Estimates for ideal, clean interfaces

At the surrogate r²SCAN+rVV10 level, VB (001) on a ZrSi2 (021) substrate shows a work of separation (WoS) of 3.77 J/m2.
According to surrogate r²SCAN+rVV10, ScSe (100) on a HfSe3 (001) substrate (remark: this method failed a lab check: work of separation) has a work of separation (WoS) of 1.22 J/m2.